| Crystal | Theory | Remark | Formation energy per atom [eV atom⁻¹] |
|---|---|---|---|
| glassy Sn0.66Ga0.22Hf0.12O1.89 | ML-r2SCAN+rVV10 | a learned potential made the glass | -2.02 |
| glassy Mg0.54W0.33Si0.13O1.79 | ML-r2SCAN+rVV10 | a learned potential made the glass | -2.66 |
| melt-quenched amorphous Fe0.43Al0.38Zr0.16Mo0.03 | ML-r2SCAN | a learned potential made the glass | -0.09 |
| amorphous Fe85W10Ta5 | ML-r2SCAN | a learned potential made the glass | 0.21 |
| amorphous Co70Hf18Ni12 | ML-r2SCAN | a learned potential made the glass | -0.06 |
| glassy Se0.38Si0.33Te0.29 | ML-r2SCAN+rVV10 | a learned potential made the glass | -0.21 |
| glassy aluminum yttrium calcium oxynitride (Y/(Al+Y+Ca) = 0.24, Ca/(Al+Y+Ca) = 0.12, N/(N+O) = 0.25) | ML-r2SCAN+rVV10 | a learned potential made the glass | -2.87 |
| melt-quenched amorphous Co0.84B0.1Ta0.06 | ML-r2SCAN | a learned potential made the glass | 0.07 |
| melt-quenched amorphous Fe0.73In0.17Ni0.1 | ML-r2SCAN | a learned potential made the glass | 0.15 |
| glassy P0.4Sb0.32Se0.18Te0.1 | ML-r2SCAN+rVV10 | a learned potential made the glass | 0.05 |
| glassy Sc0.42S0.35Se0.23 | ML-r2SCAN+rVV10 | a learned potential made the glass | -1.79 |
| amorphous C44B56 at 2.213 g/cm³ | ML-r2SCAN+rVV10 | a learned potential made the glass | 0.36 |
| glassy Si0.65Al0.25Ca0.1O1.78 | ML-r2SCAN+rVV10 | a learned potential made the glass | -3.07 |
| glassy Si0.65Ti0.35Ox | ML-r2SCAN+rVV10 | a learned potential made the glass | -3.05 |
| melt-quenched amorphous Al (density 3.044 g/cm³) | ML-r2SCAN+rVV10 | a learned potential made the glass | 0.15 |
| amorphous As24Sb26Te50 | ML-r2SCAN+rVV10 | a learned potential made the glass | 0.06 |